Compound; Symmetry; Theory; Birefringence in the long-wavelength limit
CaMg₂O₄; Pbcm; ML-r2SCAN+U shifted to the HSE06 gap; 0.08
GdGaO₃; R3̄c; ML-r2SCAN shifted to the HSE06 gap; 0.06
Mn₃H₁₀Br₅Sc₂N; P1̄; ML-r2SCAN+rVV10 shifted to the HSE06 gap; 0.06
Sr₂Eu(PSe₄)₂; R3̄m; ML-r2SCAN shifted to the HSE06 gap; 0.06
FrMgCrF₆; P312; ML-r2SCAN+U shifted to the HSE06 gap; 0.006
NH₄Bi₄F₁₃; I4̄; ML-r2SCAN shifted to the HSE06 gap; 0.017
C₄H₁₂P₂O₈HfU; C2/m; ML-r2SCAN shifted to the HSE06 gap+SOC; 0.05
MgNi₂Bi₃F₁₈; P1̄; ML-r2SCAN shifted to the HSE06 gap; 0.14
HgCs₃F₆; Cmmm; ML-r2SCAN shifted to the HSE06 gap; 0.10
CsBeCl₃; C2/m; ML-r2SCAN+rVV10 shifted to the HSE06 gap; 0.016
ordered Cs₂K₀.₅Li₀.₅GaF₆; R3̄m; ML-r2SCAN shifted to the HSE06 gap; 0.0018
TlUBr6; C2/m; ML-r2SCAN+U+rVV10 shifted to the HSE06 gap; 0.05